Surrogate-model predictions

estimated r²SCAN+rVV10 gives dimolybdenum carbide (010) with a NdPt2(111) overlayer a work of separation of 3.88 J/m².
estimated r²SCAN+rVV10 predicts that tetragonal barium titanate (110) with a gold(III) oxide (110) overlayer has a work of separation of 2.16 J/m².
estimated r²SCAN+rVV10 predicts that Pm-3m ZrRu(111) on P-3m1 Pr2O2S(0001) (remark: this method failed a lab check: work of separation) has a work of separation of 1.94 J/m².
estimated r²SCAN+rVV10 predicts that P-3m1 Sc2C(01-11) on I4/mcm Ta2Ni(110) has a work of separation of 3.5 J/m².
estimated r²SCAN+rVV10 gives iridium(111) with a lanthanum antimonide (100) overlayer a work of separation of 2.79 J/m².
estimated r²SCAN+rVV10 gives dititanium nitride (110) with a zirconium digermanide (001) overlayer a work of separation of 3.68 J/m².
estimated r²SCAN+rVV10 gives LuPd(111) with a technetium(10-11) overlayer a work of separation of 3.5 J/m².
estimated r²SCAN+rVV10 gives Cd2GeAs4(001) with a trigonal germanium dioxide (01-11) overlayer a work of separation of 1.48 J/m².
estimated r²SCAN+rVV10 predicts that lithium(110) with a dimolybdenum boride (101) overlayer has a work of separation of 2.35 J/m².
estimated r²SCAN+rVV10 gives P-3m1 SiTe2(01-11) on I4/mmm In(001) a work of separation of 0.55 J/m².
estimated r²SCAN+rVV10 gives Sr(111) on Na2O(110) (antifluorite structure) (remark: this method failed a lab check: a work of adhesion's change between two substrates) a work of separation of 1.02 J/m².
estimated r²SCAN+rVV10 predicts that RbLuSe2(0001) with a tantalum diboride (10-12) overlayer (remark: this method failed a lab check: work of separation) has a work of separation of 0.48 J/m².
estimated r²SCAN+rVV10 predicts that ruthenium aluminide (111) with a Hf5Te4(100) overlayer has a work of separation of 3.47 J/m².
estimated r²SCAN+rVV10 gives Rb2HgO2(101) with a Sr2SnS4(100) overlayer a work of separation of 0.75 J/m².
estimated r²SCAN+rVV10 predicts that bismuth(0001) with a NdCd(111) overlayer has a work of separation of 1.65 J/m².
estimated r²SCAN+rVV10 gives cadmium chloride (0001) with a cesium tellurium bromide (111) overlayer a work of separation of 0.2 J/m².
estimated r²SCAN+rVV10 predicts that sodium sulfide (111) with an indium phosphide (111)A overlayer has a work of separation of 0.47 J/m².
estimated r²SCAN+rVV10 gives Cmcm BaPd(010) on P42/mnm MoO2(100) a work of separation of 1.51 J/m².
estimated r²SCAN+rVV10 predicts that dititanium oxide (01-11) with a Co2FeGa(100) overlayer has a work of separation of 3.78 J/m².
estimated r²SCAN+rVV10 predicts that ZrRh3(111) with a scandium trialuminide (100) overlayer has a work of separation of 4.41 J/m².
estimated r²SCAN+rVV10 predicts that MgAu(111) with an erbium arsenide (100) overlayer has a work of separation of 1.38 J/m².
estimated r²SCAN+rVV10 gives Pb(001) on Ni2Si(210) (Co2Si structure) (remark: this method has passed no lab check, and failed one on pairs that react) a work of separation of 1.68 J/m².
estimated r²SCAN+rVV10 gives FeCo(110) with a tantalum nitride (10-10) (P-6m2) overlayer a work of separation of 3.04 J/m².
estimated r²SCAN+rVV10 gives SrCu2O2(100) with a titanium(10-10) overlayer (remark: this method failed a lab check: work of separation) a work of separation of 3.09 J/m².
estimated r²SCAN+rVV10 gives beryllium fluoride (10-11) with a nickel nitride (0001) overlayer (remark: this method failed a lab check: work of separation) a work of separation of 0.71 J/m².
estimated r²SCAN+rVV10 gives cadmium diphosphide (100) with a PdCu3(100) overlayer (remark: this method failed a lab check: work of separation) a work of separation of 2.01 J/m².
estimated r²SCAN+rVV10 predicts that terbium arsenate (100) with a zirconium germanate (112) overlayer has a work of separation of 1.75 J/m².
estimated r²SCAN+rVV10 gives iridium triarsenide (100) with a chromium(100) overlayer (remark: this method failed a lab check: work of separation) a work of separation of 3.12 J/m².
estimated r²SCAN+rVV10 gives zirconium(0001)/hafnium nitride (110) (remark: this method has passed no lab check, and failed one on pairs that react) a work of separation of 4.1 J/m².
estimated r²SCAN+rVV10 predicts that RuGa2(111) with a dititanium oxide (0001) overlayer (remark: this method failed a lab check: work of separation) has a work of separation of 3.54 J/m².
estimated r²SCAN+rVV10 gives hexaindium heptasulfide (100) with a titanium aluminum carbide 312 (0001) overlayer (remark: this method failed a lab check: work of separation) a work of separation of 3.19 J/m².
estimated r²SCAN+rVV10 predicts that Fm-3m Th(100) on P-6m2 WC(10-10) has a work of separation of 3.95 J/m².